Surrogate-model predictions

ML-estimated HSE06 predicts that a Cu_Hf substitution paired with a Te_O substitution in monoclinic HfO2 has a binding energy (positive if they attract) (Cu_Hf(-1) + Te_O(0) → Cu_Hf–Te_O(-1)) of 3.26 eV.